1. BaTaS2 (space group R3m): ML-r2SCAN+rVV10 energy of formation -1.51 eV per atom
2. In1 Na1 Ta2 (space group P4/nmm, no. 129): ML-r2SCAN+rVV10 energy of formation 0.03 eV per atom
3. Al1 Sr3 (space group F-43m, no. 216): ML-r2SCAN energy of formation -0.06 eV per atom
4. As1 In2 S6 Sc2 Tl1 (space group C2/m, no. 12): ML-r2SCAN energy of formation -1.20 eV per atom
5. Cs7 Fe3 O20 Sb3 (space group R32, no. 155): ML-r2SCAN energy of formation -1.49 eV per atom
6. Li2Sc2(C2O4)(CrO3)2·2H2O (space group C2/c, no. 15): ML-r2SCAN+U+rVV10 energy of formation -2.12 eV per atom
7. Co3 Fe3 Ge6 Pt3 V13 (space group Pm, no. 6): ML-r2SCAN energy of formation -0.34 eV per atom
8. HgRhSnS3 (space group Cmcm): ML-r2SCAN energy of formation -0.39 eV per atom
9. Mg2PtGa (space group Fm-3m): ML-r2SCAN energy of formation -0.53 eV per atom
10. Al2 Cu1 Sr8 (space group C2/m, no. 12): ML-r2SCAN+rVV10 energy of formation -0.04 eV per atom
11. Ga2 Pd1 Sn1 (space group P42/mnm, no. 136): ML-r2SCAN+rVV10 energy of formation -0.21 eV per atom
12. Al4 Ba6 Ga2 Ra12 Sb3 (space group C2, no. 5): ML-r2SCAN energy of formation -0.45 eV per atom
13. Ge5 K2 Pd2 Pt10 (space group P42/mnm, no. 136): ML-r2SCAN energy of formation -0.41 eV per atom
14. F3 Ga1 O1 Zn1 (space group Pmn21, no. 31): ML-r2SCAN+rVV10 energy of formation -2.53 eV per atom
15. Ge1 Ni2 O6 Sc1 (space group P1, no. 1): ML-r2SCAN energy of formation -1.98 eV per atom
16. Ge2 S18 Si1 Sn6 (space group C2/c, no. 15): ML-r2SCANh energy of formation -0.47 eV per atom
17. Mo4Si3 (space group I222): ML-r2SCAN energy of formation -0.33 eV per atom
18. Ce1 Li2 S4 Sn1 (space group P2/m, no. 10): ML-HSE06+D3 energy of formation -1.41 eV per atom
19. Sr3CaP2Cl2 (space group Cm): ML-r2SCAN+rVV10 energy of formation -1.98 eV per atom
20. B1 Ni6 Zn2 (space group Fm-3m, no. 225): ML-r2SCAN energy of formation -0.19 eV per atom
21. Ir1 Pt4 (space group R-3m, no. 166): ML-r2SCAN energy of formation 0.04 eV per atom
22. O6 Rb2 Rh1 V1 (space group P21/c, no. 14): ML-r2SCAN energy of formation -1.78 eV per atom
23. Fr4Tl8Ge5O16 (space group I-43m): ML-r2SCAN energy of formation -1.49 eV per atom
24. Ba3 Bi1 Ru8 (space group C2/c, no. 15): ML-r2SCAN energy of formation 0.08 eV per atom
25. I6 P1 Sb1 (space group Cm, no. 8): ML-HSE06+D3 energy of formation -0.12 eV per atom
26. Au1 Mg1 Zn3 (space group Cmcm, no. 63): ML-r2SCAN energy of formation -0.20 eV per atom
27. Au3 Fe16 Pt4 Sb9 Zr32 (space group R-3m, no. 166): ML-r2SCAN+rVV10 energy of formation -0.52 eV per atom
28. Nb1 Rh1 Sb1 (space group Pnma, no. 62): ML-r2SCAN energy of formation -0.39 eV per atom
29. Al1 N1 Re3 (space group Cmcm, no. 63): ML-r2SCAN energy of formation -0.22 eV per atom
30. Ag5 Sb1 Se4 (space group Cmc21, no. 36): ML-r2SCAN energy of formation -0.15 eV per atom
31. TiNi14Si (space group P4/mmm): ML-r2SCAN energy of formation -0.17 eV per atom
32. cesium magnesium triiodide (space group P63/mmc, no. 194): ML-r2SCAN+U energy of formation -1.47 eV per atom